Predictions of a model fitted to DFT.

With ML-r2SCAN+rVV10, we obtain for Sr(001) deposited on Mo2N(100) (remark: this method failed a lab check) an ideal work of separation of 1.63 J m-2.